Machine-learning estimates for materials that may not exist (not calculations).

[ML-DFT-HSE06] Tb2Eu2ThH14 (P63cm): high-frequency dielectric constant ε∞ = 6.22
[ML-DFT-HSE06] barium aluminum hafnium oxide BaAl2HfO6 (P-1, No. 2): estimated energy band gap = 6.13 eV
[an ML model of a dielectric-dependent hybrid + SOC] β-Al1.25Ga0.75O3/β-Al0.75Ga1.25O3 on β-Al0.25Ga1.75O3(010) (remark: this method failed a lab check): conduction band offset of β-Al0.75Ga1.25O3 with respect to β-Al1.25Ga0.75O3 = -0.53 eV
[ML-DFT-HSE06] strontium osmium vanadium oxide Sr12OsV7O32 (P1, No. 1): estimated energy band gap = 2.54 eV
[ML-r²SCAN with HSE06's shift] Zr/Al-doped Bi2O3 glass (5 cation % Zr and 5 cation % Al) (remark: a learned potential made the glass; this method failed a lab check): estimated Tauc bandgap Eg = 3.04 eV
[ML-r²SCAN+rVV10] LaInBiRu intermetallic (P21/m, No. 11): bulk modulus = 73 GPa
[ML-r²SCAN+rVV10] Al13P10S3Sb (P3, No. 143): estimated energy band gap = 1.73 eV
[ML-r²SCAN+U] AsBHf2O8 (C2, No. 5): hole eff. mass = 3.3 m_e
[ML-r²SCAN+rVV10] AgS4Sb2 (0001) (R-3m, No. 166): γ_surf = 0.18 J/m²
[ML-DFT-r2SCAN] Mn2FeCoP4 (P4/mmm): ωp = 3.70 eV
[ML-r²SCAN+rVV10 with HSE06 band edges] F-43m InP(110) on P-4m2 AlGaAs2(001) [zincblende (100)]: valence band offset of InP with respect to AlGaAs2 = -0.26 eV
[ML-DFT-r2SCAN] stack with a mixed oxide of polonium (50%) and yttrium (50%) between amorphous SiO2 and amorphous HfO2 at a coverage of 3.6×10¹⁴ cations/cm² (remark: a learned potential made the glass; this method failed a lab check; the HfO2 is largely crystalline): Vth shift = -0.736 V